Estimates, from a fitted model

# ML-estimated Debye characteristic temperature [K]
P4/nmm SbBrO, 180
ErNi2Pd, 300
HfS1.17Se0.83, 210
La3In4Ge0.94O0.06, 220
Pr(Sb3V)4, 260
AlNi3O, 370
NdMg6Ni12, 380
MgAg2SnSe4, 180
CdCuSe2, 200
Ga2Na2Se6Si, 200
Sn4Ni5, 320
TbGeFe, 310
ErCo6Si6, 580
Nd4MgCu, 180
MnSn, 300
Fe(SbSe2)2, 180
Ag2HgBr4, 92
In2.1Ag0.1Se0.08Cd0.8Te3.92, 160
P63/mmc Ta2V2.5Si1.5, 380
Os7Te2Pt2, 270
BaFe2Se2Te, 190
La3Co4B9, 540
AgFeP0.6O2.4, 310
BaBiAl3, 270
CaP2, 400
Cd6GeAs6, 210
TbCdCu4, 280
NaNbN3, 420
Ba0.89Pd4B0.72P11.28, 360
Ti2ClO10, 300
Ta0.99Zr0.01, 250
Si4F2Te8, 160